Output of a DFT surrogate for possibly hypothetical materials (not calculations)

| crystal | symmetry | case | functional | surface energy per unit area [J m-2] |
|---|---|---|---|---|
| Sc4TiN5 | Immm | (010) surface | ML-r²SCAN | 1.4 |
| tetragonal yttrium zirconium vanadium oxide YZr2VO8(1 1 0) surface | I-42m | - | ML-r²SCAN | 1.2 |
| HoAu3Al7 | R-3c | (21-31) surface | ML-r²SCAN | 1.4 |
| tetragonal lanthanum aluminum germanide LaAlGe(1 1 0) surface | I41md | - | ML-r²SCAN+rVV10 | 1.2 |
| PbZr2GeO6 | R3 | (0001) surface | ML-r²SCAN | 0.2 |
| triclinic intermetallic Mn3Pt9Co(0 1 -3) surface | P1 | - | ML-r²SCAN | 1.8 |
| monoclinic CsMgCl3·6H2O(1 0 0) surface | C2/c | - | ML-r²SCAN | 0.2 |
| hexagonal intermetallic SmCuMg(10-13) surface | P63mc | - | ML-r²SCAN | 1.1 |